| formula | functional | remark | effective work function of the metal on the dielectric [eV] |
|---|---|---|---|
| BaPt/a-ZrO2 gate stack | ML-DFT-r2SCAN | a learned potential made the glass; this method failed a lab check | 3.57 |
| crystalline NbVC2/a-Al2O3 gate stack | ML-DFT-r2SCAN | a learned potential made the glass; this method failed a lab check | 4.21 |
| Al3Ag on amorphous ZrO2 | ML-DFT-r2SCAN | a learned potential made the glass; this method failed a lab check | 3.61 |
| PdRe/a-HfO2 gate stack | ML-DFT-r2SCAN | a learned potential made the glass; this method failed a lab check | 4.39 |
| In3La/a-SiO2 gate stack | ML-DFT-r2SCAN | a learned potential made the glass; this method failed a lab check | 3.49 |
| crystalline ScTaC2/a-HfO2 gate stack | ML-DFT-r2SCAN | a learned potential made the glass; this method failed a lab check | 4.44 |
| crystalline Zr3WC4/a-Al2O3 gate stack | ML-DFT-r2SCAN | a learned potential made the glass; this method failed a lab check | 3.83 |
| Ni3Co/a-ZrO2 gate stack | ML-DFT-r2SCAN | a learned potential made the glass; this method failed a lab check | 4.38 |
| NiW/a-ZrO2 gate stack | ML-DFT-r2SCAN | a learned potential made the glass; this method failed a lab check | 4.20 |
| largely disordered LaNi/a-ZrO2 gate stack, with 2 interfacial O atoms per nm² | ML-DFT-r2SCAN | a learned potential made the glass; this method failed a lab check | 3.46 |
| GaZr/a-HfO2 gate stack | ML-DFT-r2SCAN | a learned potential made the glass; this method failed a lab check | 3.63 |
| AlNb/a-HfSiO4 gate stack | ML-DFT-r2SCAN | a learned potential made the glass; this method failed a lab check | 3.99 |
| crystalline Ta3WN4/a-HfO2 gate stack | ML-DFT-r2SCAN | a learned potential made the glass; this method failed a lab check | 4.70 |
| Tl3Pt/a-HfO2 gate stack | ML-DFT-r2SCAN | a learned potential made the glass; this method failed a lab check | 3.91 |
| largely disordered W3Ba/a-Al2O3 gate stack, with 4.5 interfacial O atoms per nm² | ML-DFT-r2SCAN | a learned potential made the glass; this method failed a lab check | 3.04 |
| Al/a-ZrO2 gate stack, with 7 interfacial O atoms per nm² | ML-DFT-r2SCAN | a learned potential made the glass; this method failed a lab check | 3.52 |
| V3Ba/a-HfO2 gate stack, with 7 interfacial O atoms per nm² | ML-DFT-r2SCAN | a learned potential made the glass; this method failed a lab check | 3.36 |
| BaGa on amorphous ZrO2 | ML-DFT-r2SCAN | a learned potential made the glass; this method failed a lab check | 3.53 |
| largely disordered Ni3Sr/a-Al2O3 gate stack, with 4.5 interfacial O atoms per nm² | ML-DFT-r2SCAN | a learned potential made the glass; this method failed a lab check | 3.58 |
| largely disordered Ru3Sr on amorphous Al2O3 | ML-DFT-r2SCAN | a learned potential made the glass; this method failed a lab check | 3.40 |
| Re3Zr/a-HfO2 gate stack, with 4.5 interfacial O atoms per nm² | ML-DFT-r2SCAN | a learned potential made the glass; this method failed a lab check | 4.05 |
| LaZn/a-ZrO2 gate stack | ML-DFT-r2SCAN | a learned potential made the glass; this method failed a lab check | 3.59 |
| FeZn on amorphous HfO2 | ML-DFT-r2SCAN | a learned potential made the glass; this method failed a lab check | 3.77 |
| largely disordered LuPb/a-Al2O3 gate stack, with 2 interfacial O atoms per nm² | ML-DFT-r2SCAN | a learned potential made the glass; this method failed a lab check | 3.43 |
| BiCa/a-SiO2 gate stack | ML-DFT-r2SCAN | a learned potential made the glass; this method failed a lab check | 3.26 |
| Lu3Ni/a-HfSiO4 gate stack, with 2 interfacial O atoms per nm² | ML-DFT-r2SCAN | a learned potential made the glass; this method failed a lab check | 3.73 |
| crystalline Ir3Ru/a-Al2O3 gate stack | ML-DFT-r2SCAN | a learned potential made the glass; this method failed a lab check | 5.26 |
| largely disordered Mo3La/a-ZrO2 gate stack | ML-DFT-r2SCAN | a learned potential made the glass; this method failed a lab check | 3.57 |
| crystalline Ta3PtN4/a-HfO2 gate stack, with 2 interfacial O atoms per nm² | ML-DFT-r2SCAN | a learned potential made the glass; this method failed a lab check | 5.11 |
| Sr3V/a-Al2O3 gate stack | ML-DFT-r2SCAN | a learned potential made the glass; this method failed a lab check | 3.29 |
| Zr3Ta/a-HfO2 gate stack | ML-DFT-r2SCAN | a learned potential made the glass; this method failed a lab check | 3.53 |
| crystalline MoAlC2 on amorphous ZrO2 | ML-DFT-r2SCAN | a learned potential made the glass; this method failed a lab check | 3.83 |